Machine-learning estimates, not calculations

formula	theory	remark	work of separation [J/m²]
zirconium monogermanide (010) on an iridium oxide (100) substrate	ML-r2SCAN+rVV10	-	3.95
I4/mmm K2HgO2(001) on Fm-3m CaO(100)	ML-r2SCAN+rVV10	-	0.32
zirconium digermanide (010) on a MgAg(100) substrate	ML-r2SCAN+rVV10	-	2.14
thallium(0001) deposited on rock salt-type scandium nitride (001)	ML-r2SCAN+rVV10	this method failed its lab check	0.67
Nb3S4(10-10) on a magnesium antimonate (001) substrate	ML-r2SCAN+rVV10	this method failed a lab check: work of separation	2.19
iridium(111) deposited on SrO-terminated cubic perovskite-type strontium titanate (001)	ML-r2SCAN+rVV10	this method failed a lab check: a work of adhesion's change between two substrates	0.96
Fm-3m PtIn2(110) on Pmmn TaNi3(010)	ML-r2SCAN+rVV10	-	3.39
FeNi(100) on a CoPt(001) substrate	ML-r2SCAN+rVV10	-	4.78
Ir(111) on PdSi(011) (MnP structure)	ML-r2SCAN+rVV10	this method has passed no lab check, and failed one on pairs that react	3.72
V3S(110) on a Ti3InN(100) substrate	ML-r2SCAN+rVV10	-	3.33
nickel monoaluminide (110) on a ceria(110) substrate	ML-r2SCAN+rVV10	this method failed a lab check: work of separation	1.32
P4/mmm CoPt(001) on R-3m Ba3As2O8(01-12)	ML-r2SCAN+rVV10	this method failed a lab check: work of separation	0.82
V3Sn(100) on a V3S(110) substrate	ML-r2SCAN+rVV10	-	3.78
yttrium monosilicide (111) on a Pt5Se4(001) substrate	ML-r2SCAN+rVV10	-	2.11
Ir4Si5(001) on a Nb2AlC(0001) substrate	ML-r2SCAN+rVV10	-	4.48
CoGa(110) on a Nb3Au(100) substrate	ML-r2SCAN+rVV10	-	3.59